Estimated by a model fitted to DFT

compound & space group & system & method & result \\
\hline
β-Ga2O3 & - & nearest-neighbour pair of interstitial Fe and interstitial Cl & ML-estimated HSE06 & complex binding energy with E_F at mid-gap -0.11 eV \\
diamond cubic Si & Fd-3m & Au at a Si site next to interstitial Cl & ML-predicted HSE06 & reaction energy gain for Au_Si(+1) + Cl_i(+1) → Au_Si–Cl_i(+2) 0.67 eV \\
monoclinic HfO2 & - & Fe_Hf-V_O pair & surrogate HSE06 & binding energy of the neutral pair 5.05 eV \\
ZB InP & - & Al on In's site next to Na on In's site & estimated HSE06 & binding energy evaluated at mid-gap 0.03 eV \\
zincite (ZnO) & - & nearest-neighbor pair of I replacing an O atom and Ge replacing a Zn atom & ML-HSE06 & fixed-charge binding energy for Ge_Zn(0) + I_O(+1) → Ge_Zn–I_O(+1) 0.22 eV \\
germanium & - & Be on Ge's site next to interstitial F & estimated HSE06 & binding energy (attraction positive) for Be_Ge(-2) + F_i(+1) → Be_Ge–F_i(-1) 1.25 eV \\
4H-SiC & - & scandium atom occupying a silicon site next to interstitial hydrogen & ML-predicted HSE06 & binding energy (positive if they attract) (Sc_Si(-1) + H_i(-1) → Sc_Si–H_i(-2)) -0.02 eV \\
zinc-blende ZnS & F-43m & single Y atom replacing Zn paired with a vacancy on the S sublattice at nearest-neighbour distance & ML-HSE06 & fixed-charge binding energy (q = -1) 2.18 eV \\
zinc-blende ZnSe & - & W on Zn's site next to interstitial C & surrogate HSE06 & binding energy evaluated at the valence band's top -0.57 eV \\
alpha-quartz SiO2 & P3221 & Se substituting for O beside substitutional Li on the Si sublattice & ML-estimated HSE06 & binding energy (positive if they attract) (Li_Si(-3) + Se_O(0) → Li_Si–Se_O(-3)) 1.02 eV \\
wurtzite GaN & P63mc & Be replacing a Ga atom next to Sb at a Ga site & estimated HSE06 & binding energy (positive if they attract) (Be_Ga(-1) + Sb_Ga(+2) → Be_Ga–Sb_Ga(+1)) 1 eV \\
bixbyite In2O3 & Ia-3 & C_In-P_O complex & ML-estimated HSE06 & binding energy (positive if they attract) (C_In(+1) + P_O(+5) → C_In–P_O(+6)) 1.36 eV \\
wurtzite AlN & - & extra N atom between lattice sites next to Mg on the Al sublattice & ML-predicted HSE06 & binding energy evaluated at the conduction band's bottom -1.18 eV \\
θ-Al2O3 & - & Hf_Al-Zn_Al complex & ML-estimated HSE06 & fixed-charge binding energy for Hf_Al(+1) + Zn_Al(0) → Hf_Al–Zn_Al(+1) 0.16 eV \\
anatase TiO2 & I41/amd & Zn atom occupying a Ti site beside a Li atom occupying a Ti site & estimated HSE06 & binding energy of the neutral pair 0.85 eV \\
monoclinic ZrO2 & P21/c & W_Zr-Zn_Zr pair & surrogate HSE06 & fixed-charge binding energy for W_Zr(+2) + Zn_Zr(0) → W_Zr–Zn_Zr(+2) 0.41 eV \\
hexagonal La2O3 & P-3m1 & Sr on La's site next to interstitial Cr & ML-predicted HSE06 & binding energy for Sr_La(-1) + Cr_i(0) → Sr_La–Cr_i(-1) 0.23 eV \\
cuprite Cu2O & - & Co interstitial and N on the O sublattice side by side & surrogate HSE06 & binding energy of the pair in charge state +2 0.87 eV \\
crystalline InGaZnO4, with Ga and Zn ordered in rows & - & substitutional La on the Zn sublattice next to substitutional Nb on the Zn sublattice & estimated HSE06 & binding energy of the neutral pair -0.14 eV \\
β-Si3N4 & - & Li at a site normally held by Si as a nearest neighbour of Na substituting for Si & ML-estimated HSE06 & binding energy (attraction positive) for Li_Si(-1) + Na_Si(-1) → Li_Si–Na_Si(-2) 1.61 eV \\
bulk hexagonal BN & - & extra, interstitial N atom beside a Sc_B substitution & ML-HSE06 & binding energy (positive if they attract) (Sc_B(0) + N_i(-2) → Sc_B–N_i(-2)) 1.94 eV \\
tungstenite (WS2) & P63/mmc & As on S's site next to C on S's site & ML-predicted HSE06 & binding energy of the pair in charge state -2 -0.18 eV \\
wurtzite BeO & - & 1NN complex of a single Lu atom replacing Be with the As-on-O substitution & estimated HSE06 & complex binding energy, As_O(0) + Lu_Be(+1) → As_O–Lu_Be(+1) 0.76 eV \\
zinc-blende BAs & - & complex of In at a B site and interstitial Cu & ML-estimated HSE06 & binding energy (attraction positive) for In_B(0) + Cu_i(-1) → In_B–Cu_i(-1) 0.23 eV \\